Rough figures, taken from calculations and perturbed at random

compound  space group  system  functional  remark  result
gallium nitride (GaN)  -  B-N pair (B_Ga–N_i)  approximate HSE06  -  association energy for B_Ga⁰ + N_i⁺ → (B_Ga–N_i)⁺ (positive if bound) 1.16 eV
α-alumina  R-3c  Cl-La pair (Cl_O–La_Al)  approximate HSE06  -  (2+/+) charge transition level above the VBM 1.02 eV
4H-silicon carbide  -  migration of the Mn interstitial, 1+ charge state  approximate r2SCAN  The lowest form's or the saddle's largest moves, in the smaller cell and then in HSE06, add up to over 0.8 Å, so HSE06's value is less sure; At the highest saddle the closed shell isn't the lowest electronic state; If the spin changes on the way, to 2 unpaired electrons, the barrier in r2SCAN in the smaller cell could be as low as 3.01 eV; If the spin changes on the way, to 4 unpaired electrons, the barrier in r2SCAN could be as low as 2.41 eV; If the spin changes on the way, to 4 unpaired electrons, the barrier in HSE06 could be as low as 2.28 eV  2D migration barrier in the (0 0 1) plane 3.34 eV
monoclinic HfO2  P21/c  In on Hf's site next to Sr on Hf's site  approximate HSE06  the host may rearrange around In_Hf–Sr_Hf(-1)  (-/3-) charge transition level above the VBM 1.66 eV